Estimates, from a fitted model

# ML-estimated Young's modulus [GPa]
Er2Yb2Gd2Si6O21 180
Eu5Si3 62
Al2.9285Ni2.0495Fe0.0176Mn0.0044 (P-3m1, no. 164) 230
Ta0.24Ti0.76C 500
Yb6Mn23 120
KGd3S5 68
Ga4Ir9 250
Ti0.1V0.9O 230
Sc2C3N6 90
Cr2SnO 120
TmP 160
Ti0.67V0.33C 480
Te4Cu9 55
CoCSi 290
Fe2.51V0.49Ge 200
S0.47Se0.53 18
ZrTaTiHfPdC5 320
Ca3Ge2S7 53
Zr3AlCN 270
TaMn2ReO8 (P42/mnm, no. 136) 170
Ba0.42Ni4Sb10.23Sn1.77 110
CaBe2Sn2 80
Fe2.7Pt0.3C 210
Nb2Mg3 (Cmcm, no. 63) 110